Estimates for ideal, clean interfaces

[surrogate r2SCAN+rVV10] BaO-terminated BaZrO3(001)/Au(001) interface (remark: this method failed a lab check: a work of adhesion's change between two substrates): interfacial cleavage energy = 0.85 J/m^2
[surrogate r2SCAN+rVV10] InTe(110)/SnO2(101) stack (remark: this method failed a lab check: work of separation): work of separation (WoS) = 1 J/m^2
[surrogate r2SCAN+rVV10] Pm-3m NdCd(100) on Fd-3m LaRu2(111): work of separation (WoS) = 2.77 J/m^2
[surrogate r2SCAN+rVV10] CdTe(110)/KNdTe2(10-14) stack: work of separation (WoS) = 0.4 J/m^2
[surrogate r2SCAN+rVV10] P63/mmc Hf2S(10-12) on R-3m Th3N4(0001) (remark: this method failed a lab check: work of separation): work of separation (WoS) = 2.42 J/m^2
[surrogate r2SCAN+rVV10] Pnma HfSi(001) on P4/mmm TiAl(101): work of separation (WoS) = 2.95 J/m^2
[surrogate r2SCAN+rVV10] monoclinic BiVO4(010)/Cs2SnCl6(111) stack: work of separation (WoS) = 0.26 J/m^2
[surrogate r2SCAN+rVV10] P63/mmc Pt2Si3(10-10) on Pm-3m RuAl(100): work of separation (WoS) = 4.85 J/m^2
[surrogate r2SCAN+rVV10] CsCl(110)/MgSiAs2(101) stack: work of separation (WoS) = 0.55 J/m^2
[surrogate r2SCAN+rVV10] PdCoO2(01-12)/tetragonal GeO2(100) stack (remark: this method failed a lab check: work of separation): work of separation (WoS) = 1.33 J/m^2
[surrogate r2SCAN+rVV10] Ta2C(0001)/V5Si3(110) stack: work of separation (WoS) = 4.93 J/m^2
[surrogate r2SCAN+rVV10] AgMg(110) on Ti-ended Ti2AlC(0001) (211 MAX structure) (remark: this method has passed no lab check, and failed one on pairs that react): interfacial cleavage energy = 3.15 J/m^2
[surrogate r2SCAN+rVV10] LaGa2(10-12)/In(001) stack: work of separation (WoS) = 1.77 J/m^2
[surrogate r2SCAN+rVV10] Zr2Si(101)/CdGeAs2(110) stack (remark: this method failed a lab check: work of separation): work of separation (WoS) = 2.54 J/m^2
[surrogate r2SCAN+rVV10] Hf2S(0001)/InF3(0001) stack (remark: this method failed a lab check: work of separation): work of separation (WoS) = 3.97 J/m^2
[surrogate r2SCAN+rVV10] TiB(001)/MnPS3(001) stack (remark: this method failed a lab check: work of separation): work of separation (WoS) = 2.22 J/m^2